{"formula": "ZnGeO3 (zinc metagermanate)", "sg": "No. 161", "case": "Na_i defect", "xc": "an ML model of the study of a defect (r2SCAN, against HSE06's band edges)", "remark": "further charges may be stable", "E_form (mid-gap Fermi level, growth conditions favoring the defect) [eV]": 2.76}
{"formula": "TaPt9In2", "sg": "No. 123", "case": "In/Ta site exchange, charge: 0", "xc": "ML-DFT-r2SCAN", "total energy change on exchanging the positions of two nearby atoms [eV]": 0.02}
{"formula": "RbMgSb", "sg": "No. 194", "xc": "ML-DFT-r2SCAN", "incompressibility [GPa]": 23.5}
{"formula": "LiMg2InSb4", "sg": "No. 7", "case": "Mg_Li defect", "xc": "ML-r2SCAN with HSE06 band edges", "remark": "further charges may be stable", "trap level Et − Ev (0/1−) [eV]": 0.98}
{"formula": "YRhN2", "sg": "No. 166", "case": "(11-26) surface", "xc": "ML-DFT-r2SCAN", "IP [eV]": 3.21}
{"formula": "glassy SiN:H (53 at.% Si, 18 at.% N and 29 at.% H, ρ = 2.491 g/cm³)", "xc": "ML-DFT-r2SCAN", "remark": "a learned potential made the glass", "dielectric constant κ (static)": 12.5}
{"formula": "In2Ir2W3S3O24", "sg": "No. 9", "xc": "ML-DFT-r2SCAN", "directionally averaged lattice thermal conductivity κl at room temperature for a monoisotopic composition (Peierls–Boltzmann equation, r2SCAN) [W/mK]": 1.09}
{"formula": "TiLaS", "sg": "No. 148", "case": "(01-12) surface", "xc": "ML-r2SCAN+rVV10", "γ_surf [J/m²]": 1.09}